# Values estimated by a neural network for known or invented materials (not calculations)

formula  symmetry  system  method  remark  result
amorphous C46In20Si34 at 2.321 g/cm³  -  -  ML-r2SCAN+rVV10  a learned potential made the glass  E 152 GPa
scandium gallium nitride Sc<sub>2</sub>GaN<sub>3</sub>  Pnma, No. 62  V<sub>N</sub><sup>0</sup> defect, N-rich  ML-DFT (r2SCAN)  -  defect formation energy 2.30 eV
PbGeC2  P3m1  (11-20) surface  ML-DFT (PBEsol)  -  surface energy σ 0.86 J m⁻²
amorphous Sb32Si14Se54  -  -  an ML model of a learned potential  -  mass density 4.47 g/cm^3
Cd<sub>6</sub>Zn<sub>2</sub>Ge<sub>2</sub>Se<sub>9</sub>S<sub>3</sub>  Cmmm, No. 65  -  ML-DFT (r2SCAN)  -  predicted energy gap 0.96 eV
pyrochlore Ca<sub>2</sub>Ta<sub>2</sub>O<sub>7</sub> (110) with a cubic BaO (100) overlayer  -  -  ML-r2SCAN+rVV10  this method failed a lab check  work per unit area to separate the interface into two free surfaces 1.16 J m⁻²
calcium tin oxide Ca<sub>3</sub>Sn<sub>2</sub>O<sub>7</sub>  I4/mmm, No. 139  Ca–Sn antisite pair, charge: 0  ML-DFT (r2SCAN)  -  energy required to interchange two atoms on nearby lattice sites 2.59 eV
AgTeC2O9  P21/c  -  ML-r2SCAN+rVV10  -  conduction-band effective mass 4.1 m_e
Li<sub>2</sub>ThP<sub>2</sub>O<sub>8</sub>  C2/c, No. 15  Li–Th antisite pair, charge: 0  ML-DFT (r2SCAN)  -  energy required to interchange two atoms on nearby lattice sites 2.34 eV
intermetallic CsK<sub>2</sub>  P6<sub>3</sub>/mmc, No. 194  -  ML-DFT (r2SCAN)  -  resistivity ρ at 300 K 15.3 uOhm cm
Co4InSe8  F-43m  (110) surface  ML-DFT (r2SCAN)  -  WF 5.29 eV
In<sub>0.125</sub>Al<sub>0.875</sub>As/In<sub>0.125</sub>Al<sub>0.0625</sub>Ga<sub>0.8125</sub>As<sub>0.3125</sub>P<sub>0.6875</sub> heterojunction (substrate: GaAs(001))  -  -  ML-HSE06 + SOC  this method failed a lab check  band offset CBM(In<sub>0.125</sub>Al<sub>0.0625</sub>Ga<sub>0.8125</sub>As<sub>0.3125</sub>P<sub>0.6875</sub>) − CBM(In<sub>0.125</sub>Al<sub>0.875</sub>As) 0.10 eV
copper tin iridium selenide CuSnIrSe<sub>4</sub>  Imma, No. 74  (1 0 1) slab, from the bulk band edges  ML-hybrid DFT (HSE06)  -  IP 5.28 eV
ML GeSe in contact with Bi (0001)  -  -  ML-r2SCAN+rVV10  -  rigid work of separation 0.40 J m⁻²
Y2Zr2O5Se2  Pm-3m  -  ML-hybrid DFT (HSE06)  -  high-frequency dielectric constant ε<sub>∞</sub> 5.41
Ti<sub>2</sub>Y<sub>2</sub>O<sub>5</sub>Se<sub>2</sub>  I4/mmm, No. 139  T = 300 K  ML-DFT (r2SCAN)  -  κ<sub>L</sub> (isotopically pure) 6.0 W/m-K
film of cubic GaP (110) on tetragonal Sr<sub>3</sub>SiO<sub>5</sub> (100)  -  -  ML-r2SCAN+rVV10 with HSE06 band edges  -  band offset VBM(GaP) − VBM(Sr<sub>3</sub>SiO<sub>5</sub>) 1.06 eV
Te-Se-Ge glass (33 at.% Se and 30 at.% Ge, balance Te)  -  -  ML-r2SCAN+rVV10  a learned potential made the glass  E 18.4 GPa
Pt  -  Sb at infinite dilution  ML-DFT (r2SCAN)  -  enthalpy of dissolution of the solute from its elemental form -0.57 eV
film of tetragonal CdZnTe<sub>2</sub> (100) [zincblende (110)] on orthorhombic CaTiO<sub>3</sub> (001)  -  -  ML-r2SCAN+rVV10 with HSE06 band edges  -  band offset VBM(CdZnTe<sub>2</sub>) − VBM(CaTiO<sub>3</sub>) 2.86 eV
intermetallic Y<sub>4</sub>Sc<sub>6</sub>Ir<sub>10</sub>Pb  Fmmm, No. 69  -  ML-hybrid DFT (HSE06)  -  predicted energy gap 0.00 eV
barium vanadium oxide Ba<sub>2</sub>V<sub>2</sub>O<sub>5</sub>  P2<sub>1</sub>/c, No. 14  v<sub>V</sub> defect  ML-r2SCAN with HSE06 band edges  further charges may be stable  E(-/0) - E<sub>VBM</sub> 1.03 eV
two-layer LaBr<sub>2</sub> slab  -  -  ML-r2SCAN+rVV10  this method failed a lab check  energy per unit area required to separate the layers 0.201 J m⁻²
ZnGe<sub>2</sub>Sb<sub>2</sub>  C2/m, No. 12  -  ML-r2SCAN+rVV10  -  predicted energy gap 0.00 eV